Surrogate-model predictions

ML-r²SCAN run on ScAl4C4 (P-3m1) finished: ΔH_f = -0.28 eV/atom
ML-r²SCAN run on a-Fe72Co17Hf11 (remark: a learned potential made the glass) finished: mass per unit volume = 9.05 g cm⁻³
ML-r²SCAN+rVV10 with HSE06 band edges run on LiBr (100) on a ThO2 (110) substrate finished: valence-band offset (LiBr minus ThO2) = 0.64 eV
ML-HSE06+SOC run on GaAs0.375Sb0.625/In0.5625Al0.4375P on In0.2Ga0.8As(001) (remark: this method failed a lab check) finished: conduction-band offset (In0.5625Al0.4375P minus GaAs0.375Sb0.625) = 0.01 eV